Surrogate-model predictions

Compound & Method & Remark & Work of separation (WoS) [J/m2] \\
\hline
hexagonal Ti$_{2}$AlC(0001)/cubic ZrO$_{2}$(111) & estimated r²SCAN+rVV10 & this method failed a lab check: work of separation & 2.47 \\
cubic BaS(100)/trigonal ZrS$_{2}$(0001) & estimated r²SCAN+rVV10 & - & 0.42 \\